Na2Rh2GeSe6 [C2/m] | ML-r²SCAN | electron effective mass 0.90 m_e